Q: What does ML-r2SCAN+rVV10 give for an Al(111) [Fm-3m]/Ba₂In₂O₅(100) [Ima2] stack (remark: this method failed a lab check)?
A: The separation work is 2.62 J m-2.

Q: What does ML-r2SCAN+rVV10 give for Pnma GdAlO3(100) on Fd-3m La2Sn2O7(100) (remark: this method failed a lab check)?
A: The separation work is 1.87 J m-2.

Task: estimate the ML-r2SCAN+rVV10 result for an Al(111) [Fm-3m]/Ru(10-10) [P6₃/mmc] stack (remark: this method failed a lab check).
Answer: separation work 4.89 J m-2

Q: What does ML-r2SCAN+rVV10 give for I4/mmm La2BiO2(101) on P-3m1 Ce2N2Se(01-11) (remark: this method failed a lab check)?
A: The separation work is 1.10 J m-2.

Task: estimate the ML-r2SCAN+rVV10 result for a HfRu(110) [Pm-3m]/SrWO₄(001) [I4₁/a] stack (remark: this method failed a lab check).
Answer: separation work 1.58 J m-2

Task: estimate the ML-r2SCAN+rVV10 result for Immm Na2PtO2(001) on I-42d CuBSe2(101) (remark: this method failed a lab check).
Answer: separation work 0.74 J m-2

Task: estimate the ML-r2SCAN+rVV10 result for Pm-3m YB6(111) on Pm-3m TlCl(110), fit 3 (remark: this method failed a lab check).
Answer: separation work 0.56 J m-2

Task: estimate the ML-r2SCAN+rVV10 result for an InN(11-20) [P6₃mc]/BeO(11-20) [P6₃mc] stack (remark: this method failed a lab check).
Answer: separation work 0.81 J m-2

Task: estimate the ML-r2SCAN+rVV10 result for a ZnO(11-20) [P6₃mc]/La₂GeS₅(010) [P2₁/c] stack (remark: this method failed a lab check).
Answer: separation work 0.92 J m-2

Q: What does ML-r2SCAN+rVV10 give for a NdCd(111) [Pm-3m]/BaGeO₃(001) [P2₁2₁2₁] stack (remark: this method failed a lab check)?
A: The separation work is 1.02 J m-2.

Task: estimate the ML-r2SCAN+rVV10 result for Cmc21 Y3GaO6(110) on Pnma YAlO3(001) (remark: this method failed a lab check).
Answer: separation work 2.11 J m-2

Q: What does ML-r2SCAN+rVV10 give for a Sr₂Si(010) [Pnma]/GaPO₄(0001) [P3₁21] stack, fit 2 (remark: this method failed a lab check)?
A: The separation work is 3.07 J m-2.

Q: What does ML-r2SCAN+rVV10 give for a K₂Pt(111) [Fm-3m]/SrAgP(10-12) [P6₃/mmc] stack, fit 2 (remark: this method failed a lab check)?
A: The separation work is 0.74 J m-2.

Q: What does ML-r2SCAN+rVV10 give for a BiOCl(001) [P4/nmm]/BaSe(100) [Fm-3m] stack (remark: this method failed a lab check)?
A: The separation work is 0.31 J m-2.

Q: What does ML-r2SCAN+rVV10 give for a Mo₅Si₃(101) [I4/mcm]/Mg₂Sn(111) [Fm-3m] stack (remark: this method failed a lab check)?
A: The separation work is 2.00 J m-2.

Q: What does ML-r2SCAN+rVV10 give for an AlF₃(10-14) [R-3c]/K₂S(110) [Fm-3m] stack (remark: this method failed a lab check)?
A: The separation work is 0.95 J m-2.

Q: What does ML-r2SCAN+rVV10 give for a Li₂S(110) [Fm-3m]/YGa₂(10-11) [P6/mmm] stack (remark: this method failed a lab check)?
A: The separation work is 0.94 J m-2.

Task: estimate the ML-r2SCAN+rVV10 result for a Cu(111) [Fm-3m]/Gd₂O₃(110) [Ia-3] stack (remark: this method failed a lab check).
Answer: separation work 1.08 J m-2

Task: estimate the ML-r2SCAN+rVV10 result for Fm-3m Co2FeAl(110) on Fmmm Rb2P3(011) (remark: this method failed a lab check).
Answer: separation work 1.28 J m-2

Q: What does ML-r2SCAN+rVV10 give for an As₂O₅(100) [P2₁2₁2₁]/FeNi₃(100) [Pm-3m] stack (remark: this method failed a lab check)?
A: The separation work is 2.91 J m-2.

Task: estimate the ML-r2SCAN+rVV10 result for a Ca₄Sb₂O(001) [I4/mmm]/MgF₂(100) [P4₂/mnm] stack (remark: this method failed a lab check).
Answer: separation work 0.57 J m-2

Q: What does ML-r2SCAN+rVV10 give for R-3m RbPrSe2(10-14) on P-3m1 SrZn2As2(10-11) (remark: this method failed a lab check)?
A: The separation work is 0.69 J m-2.

Q: What does ML-r2SCAN+rVV10 give for a CaGeN₂(100) [I-42d]/SnO(001) [P4/nmm] stack, fit 2 (remark: this method failed a lab check)?
A: The separation work is 0.78 J m-2.

Q: What does ML-r2SCAN+rVV10 give for a LaNi₂(110) [Fd-3m]/Sr₃Sn₂O₇(100) [Cmcm] stack (remark: this method failed a lab check)?
A: The separation work is 1.46 J m-2.